Learned estimates of DFT results for materials that may not exist (not calculations).

Task: estimate the ML-r²SCAN result for cubic CoCr [Fm-3m, #225].
Answer: average linear thermal expansion coefficient at 300 K 11 ×10⁻⁶ K⁻¹

Task: estimate the ML-r²SCAN with hybrid band edges result for amorphous Al0.5B0.5O0.6N0.6 on Si (remark: a learned potential made the glass; this method failed a lab check).
Answer: conduction band discontinuity (barrier for electrons) 2.0 eV

Q: What does ML-r²SCAN give for tetragonal RuNi3Fe2Si4 [P-4m2, #115]?
A: The shear modulus is 92 GPa.

Q: What does ML-r²SCAN give for the (001) surface of SrOsO3 [Pnma]?
A: The work function Φ is 4.2 eV.

Q: What does ML-r²SCAN give for Cr4Ni2Te13 [P21]?
A: The ΔH_f is -0.3 eV per atom.

Q: What does ML-G0W0 with spin-orbit coupling give for NbVO5 [I-4]?
A: The predicted E_g is 3.5 eV.

Task: estimate the ML-r²SCAN+rVV10 result for tetragonal GaSiSnTe [P4/n, #85].
Answer: shear modulus 17 GPa

Q: What does ML-r²SCAN+rVV10 give for monoclinic C6H12Br2As4NiO2 [P21/c, #14]?
A: The valence-band hole effective mass is 7 m0.

Q: What does ML-r²SCAN+U+rVV10 give for triclinic C6H20CuCaO16 [P-1, #2]?
A: The bulk modulus K is 29 GPa.

Task: estimate the ML-r²SCAN result for Cd in Rh at 550 K.
Answer: ΔG_seg at grain boundaries -0.6 eV

Task: estimate the ML-r²SCAN+rVV10 result for rhombohedral MoAl6O12(2-1-16) surface [R-3, #148].
Answer: E_vac − E_VBM 7.1 eV

Q: What does ML-r²SCAN+rVV10 give for a-Ta0.66Lu0.26P0.08Ox (remark: a learned potential made the glass)?
A: The formation energy relative to the pure elements is -3.2 eV per atom.

Task: estimate the ML-PBEsol + spin-orbit coupling result for hexagonal PtLaP [P63/mmc, #194].
Answer: bulk resistivity at room temperature 62 μΩ·cm

Q: What does ML-r²SCAN give for cubic Sn3Zn2O8(110) surface [P4332, #212] (from the bulk band edges)?
A: The E_vac − E_VBM is 7.8 eV.

Q: What does ML-r²SCAN+rVV10 give for As2H24C6NCl3 [P-1]?
A: The valence-band hole effective mass is 8 m0.

Task: estimate the ML-r²SCAN+rVV10 result for monoclinic Sr3BrCl5 [C2/m, #12].
Answer: valence-band hole effective mass 3 m0